Source of all values: a machine-learned model estimating the named method's output, not calculations or measurements. Some random noise has been added.

With exchange and correlation described by ML-r2SCAN, the segregation energy (energy change on moving the dopant from inside the semiconductor to its most stable interface site) for a substitutional Zn atom at the interface between AuGa (relaxed from COD 9008926) and Ge(110) (remark: an idealized interface) is about -0.5 eV.
ML-r2SCAN predicts the minimum segregation energy (interface minus semiconductor interior, at the most favourable site) for an extra Co atom between lattice sites at the Si(110) face beneath a layer of HfGe (FeB type) (remark: an idealized interface) to be about -2.48 eV.
The short answer is that the ML-HSE06 capture energy (drop in energy on adding one neutral interstitial to the neutral cluster) for the Hf_i defect bound to a vacancy whose nearest neighbours include one P in germanium is 3.3 eV.
The ML-HSE06 value of the neutral binding energy (referenced to the two isolated neutral defects, positive if pairing is favoured) for interstitial Ti in the first coordination shell of Si at a site normally held by O in anatase TiO2 is 0.33 eV.
Density functional theory with ML-r2SCAN puts the interfacial segregation energy for Cl at an interstitial site in the interfacial region of Ti5Si3 (Mn5Si3 type)/SiGe(001) (remark: an idealized interface) at -3.3 eV.
Within ML-HSE06, the pair dissociation energy (energy needed to split the neutral pair into isolated neutral defects) for one Sb atom in place of a host As atom adjacent to an empty As lattice site in In0.5Ga0.5As, with In and Ga in alternate (001) planes (the real alloy is mostly random) comes to about 0.8 eV.
ML-HSE06 trap binding energy (last interstitial only, all species neutral, positive if trapped) for a single Ga2V defect in silicon with the Sc interstitial attached: 2.3 eV.
Note on the Li interstitial adjacent to Cd occupying one Ge site in SiGe, ordered as zinc blende (the real alloy is random): binding energy (cost of moving the two defects far apart, all species neutral) with ML-HSE06 is 1.70 eV.
According to ML-r2SCAN+rVV10, the work of separation (relaxed separated slabs minus the joined interface, per unit area, with the impurity on its preferred side) for Rh(111) on TiSi(110) (FeB structure) with N at a coverage of 0.82 ML between them (remark: this method has passed no lab check, and failed one on pairs that react) equals about 3.10 J/m2.
The table lists the ML-r2SCAN+rVV10 work of separation (relaxed, with the impurity staying on whichever surface gives the lower energy) for a layer of Pt3Sn(111) on a substrate of S-ended 211 MAX-type Ti2SC(0001) with 8.7e14 atoms/cm² of Al sandwiched between them (remark: this method has passed no lab check, and failed one on pairs that react) as 2.6 J/m2.
System: the 1NN complex of the Co interstitial with Au substituting for Si in SiGe, ordered as zinc blende (the real alloy is random); functional: ML-HSE06; binding energy (drop in energy from two distant neutral defects to one neutral pair): about 1.3 eV.
This section concerns AgMg(110) bonded to Mg-ended aluminium diboride-type MgB2(0001) with 3.3e14 H atoms per square centimetre in between (remark: not checked against measurements), whose work of separation (relaxed separated slabs minus the joined interface, per unit area, with the impurity on its preferred side) in ML-r2SCAN is 1.77 J/m².
The incremental interstitial binding energy that ML-HSE06 assigns to the vacancy-dopant cluster Ge3V in Si after capturing one Sc atom in an interstitial position (remark: all defects neutral) is 3.14 eV.
With exchange and correlation described by ML-HSE06, the pairing energy (isolated neutral defects minus neutral pair, positive if bound) for interstitial Li and an interstitial Hf atom side by side in ZnSe is 0.23 eV.
The entry for one Co atom in place of a host Ge atom as a nearest neighbour of B substituting for Si in SiGe, ordered as zinc blende (the real alloy is random) records the ML-HSE06 pair binding energy (energy of the isolated neutral defects minus that of the neutral pair) as -0.03 eV.
